The following values are all machine-learning estimates of the named functional's results, rather than calculations or measurements. Some random noise has been added.

Evaluating the interstitial trapping energy for a monovacancy with one C substituted in its first shell in diamond cubic silicon (Fd-3m) with the Mn_i defect attached (remark: all defects neutral) with ML-predicted HSE06 gives 4.35 eV.
If ML-predicted HSE06 is used for interstitial Pt next to interstitial Zr in zinc-blende ZnSe (F-43m), the resulting binding energy (positive if they attract) (between neutral defects) is 2.1 eV.
The ML-predicted HSE06 data give the pair binding energy (neutral defects, positive if bound) for a S interstitial adjacent to a missing O atom in rutile SnO2 (P42/mnm) as 5.3 eV.
The ML-predicted r²SCAN prediction for the minimum segregation energy (interface minus semiconductor interior, at the most favourable site) of the Te_Si substitutional defect where Gd meets SiGe(100) (remark: an idealized interface) is -4.35 eV.
What does ML-predicted HSE06 give for the binding energy (positive if they attract) (between neutral defects) of the Ti–Sb complex (Tiᵢ–Sb_Ge) in α-quartz germania (#152)? about 0.9 eV.
In ML-predicted HSE06, the E_bind for neutral defects (energy released on pairing) associated with Se on Si's site next to interstitial N in zinc-blende SiGe (F-43m, an ordered alloy) is 1.6 eV.
Within the ML-predicted HSE06 approximation, the binding energy (positive if they attract) (between neutral defects) for a pair made of substitutional selenium on the germanium site and an iron interstitial defect (Se_Ge–Fe_i) in zincblende Si0.5Ge0.5 (alloy in an ordered configuration) takes the value 1.1 eV.
For the Nb(110)/TiO2-ended BaTiO3(001) stack with 5.3 atoms/nm² of boron between the layers (remark: not checked against measurements), the relaxed adhesion energy (work per area to split the interface, minimized over which surface keeps the impurity) at the ML-predicted r²SCAN level of theory is 2.4 J m⁻².
We report the ML-predicted r²SCAN interfacial segregation energy for LaGe on Si(111) with magnesium occupying one Si site at the interface (remark: an idealized interface) as -2.2 eV.
For an interstitial tantalum atom sitting between the Y3Si5 film and the SiGe(110) surface (remark: an idealized interface), ML-predicted r²SCAN gives the dopant segregation energy (best interface site relative to the semiconductor interior, negative if the interface is preferred) as -2.4 eV.
Note on the 1NN complex of one hafnium atom adsorbed on the sheet with arsenic on the Se sublattice in 1L WSe2 (remark: all defects neutral): pair binding energy with ML-predicted HSE06 is about 1.1 eV.
Next is the scandium interstitial at the TiSi2/Ge(100) interface (remark: an idealized interface), where ML-predicted r²SCAN puts the segregation energy (minimum dopant energy over interface sites minus its energy within the semiconductor) at -2.7 eV.
For a layer of Ti(0001) on a substrate of VSi-ended V3Si(001) with 3.7e14 chlorine atoms per square centimetre sandwiched between them (remark: not checked against measurements), we find the ML-predicted r²SCAN work of separation (relaxed separated slabs minus the joined interface, per unit area, with the impurity on its preferred side) to be 2.18 J m⁻².
Next is an Al–Ru defect pair (Al_Si–Ru_i) in Si-I, where ML-predicted HSE06 puts the E_bind for neutral pair from neutral constituents (> 0 is attractive) at 1.4 eV.
Using ML-predicted r²SCAN, we find that the work of separation after relaxation for Cr(110) deposited over sulfur impurities at 1.3e15 cm⁻² on Na2O(111) (remark: not checked against measurements) is 0.5 J m⁻².
